Learned estimates of DFT results:

| compound | space group | method | remark | predicted band gap Eg [eV] |
|---|---|---|---|---|
| Bi3GaO6 | Cmc2_1 | ML-DD-RSH-CAM with spin-orbit coupling | - | 3.85 |
| BaZnS2 | P3_121 | ML-GW (G₀W₀@r2SCAN) | - | 3.99 |
| CrCo4AsO10 | P2_1 | ML-hybrid DFT (HSE06) | - | 1.81 |
| Li2CrH4F10 | P2_1/c | ML-hybrid DFT (HSE06) | - | 3.09 |
| Ba2ZnNi12Ge3MoO24 | P-1 | ML-hybrid DFT (HSE06) | - | 2.98 |
| KBaSb | P4/nmm | ML-hybrid DFT (HSE06) | - | 1.49 |
| boron monoxide (BO) | I-43m | ML-HSE06+D3 | - | 5.17 |
| K4CaB10O16(OH)4 | Pnc2 | ML-hybrid DFT (HSE06) | - | 6.60 |
| NaBa4U3O12 | Im-3m | ML-hybrid DFT (HSE06) | - | 3.77 |
| Rb5NaF6 | P3112 | ML-hybrid DFT (HSE06) | - | 7.63 |
| CaPbGeBr6 | P-31c | ML-hybrid DFT (HSE06) | - | 3.56 |
| KBaYWO6 | F-43m | ML-hybrid DFT (HSE06) | - | 3.90 |
| CrCu12Sb8O4F49 | C2/m | ML-hybrid DFT (HSE06) | - | 0.23 |
| Nd6BiO12 | R-3 | ML-hybrid DFT (HSE06) | 4f levels left out | 0.00 |
| Cr3Ga3Cu4Se11S | I-42m | ML-hybrid DFT (HSE06) | - | 0.00 |
| Ni2SeS3 | P-3m1 | ML-hybrid DFT (HSE06) | - | 0.00 |
| CoTeO4 | P3_121 | ML-hybrid DFT (HSE06) | - | 2.29 |
| Sc2TeS | R3m | ML-hybrid DFT (HSE06) | - | 0.00 |
| Ba2Ca2MgZnSb4 | I-42d | ML-hybrid DFT (HSE06) | - | 0.89 |
| C10H19N2O5P | C2/m | ML-hybrid DFT (HSE06) | - | 5.51 |
| Y2Sc2Ge2C | I4/mmm | ML-hybrid DFT (HSE06) | - | 0.00 |
| Ca2GeMoO6 | P21/c | ML-hybrid DFT (HSE06) | - | 1.61 |
| LaGaN2 | P2_1/c | ML-DD-r2SCANH with spin-orbit coupling | - | 3.38 |
| Ca2GeAsP | P2_1/m | ML-hybrid DFT (HSE06) | - | 0.08 |
| SMnRhPt6 | P4_2nm | ML-hybrid DFT (HSE06) | - | 0.00 |
| Pb2GeSe3 | P3m1 | ML-hybrid DFT (HSE06) | - | 0.63 |
| SbVO5 | P4/n | ML-hybrid DFT (HSE06) | - | 3.34 |
| Bi2SnTeO8 | P-1 | ML-hybrid DFT (HSE06) | - | 3.76 |
| ZnPdC2F8 | C2/c | ML-hybrid DFT (HSE06) | - | 3.74 |
| V(NH)Cl | P-3m1 | ML-DD-r2SCANH with spin-orbit coupling | - | 2.06 |
| FeMn2InO6 | R3 | ML-hybrid DFT (HSE06) | - | 1.45 |
| YPt2Sn | P63/mmc | ML-hybrid DFT (HSE06) | - | 0.00 |